Estimates, from a fitted model

# ML-estimated total thermal conductivity [W/mK]; ML-estimated elastic modulus [GPa]; ML-estimated formation enthalpy [eV/at.]; ML-estimated temperature of fusion [kelvin]; ML-estimated Hill shear modulus [GPa]
Nb6Pd3Pb2S20 | 2.83, 56, -0.83, 1300, 22.5
SiNiSb | 26.2, 151, -0.25, 1100, 58
CsPb2H5 | 1.35, 18.6, 0.02, 460, 7.3
praseodymium titanate (Fd-3m) | 1.86, 234, -3.62, 2000, 88
Pb0.2Ba0.8O | 0.97, 88, -2.51, 1700, 34.1
LiNbRe9Rh4 | 14.1, 299, -0.11, 2200, 113
Ba2ZnSeO6 | 2.39, 133, -2.18, 1500, 51
dysprosium indate | 9.1, 172, -2.92, 2300, 64
K3VSe4 (I-43m) | 0.85, 16.8, -1.14, 980, 6.6
BeAl1.982Rh0.018O4 | 29.2, 402, -3.40, 2200, 162
Rb3Bi2I6Cl3 | 0.236, 17.5, -1.15, 800, 6.9
MnGa4O7 | 5.9, 141, -2.24, 1800, 52
Ba2.94Ca0.06SbN | 0.96, 40.6, -1.02, 1300, 16.3
α-RbY(WO4)2 | 2.90, 100, -2.71, 1600, 39.1
Hg(ErSe2)2 | 1.22, 56, -1.55, 1600, 21.2
BaCS3 | 1.08, 29.0, -1.13, 1000, 11.5
Bi2Se2O | 1.06, 66, -0.65, 990, 25.2
Ba3Ge2O7 | 2.15, 80, -2.74, 1800, 30.6
Ti5.064Ge2.519Si0.04Ni0.377 | 5.2, 207, -0.67, 1900, 80
DyCrF | 4.61, 120, -1.82, 1700, 48.5
LaNd0.2Rh0.8O3 | 2.13, 159, -2.67, 2000, 61
AlVAg2 | 20.4, 113, 0.00, 1300, 41.0
Y2Se3 | 2.59, 66, -2.14, 1900, 25.8
NbCoPb | 6.8, 170, -0.04, 1400, 65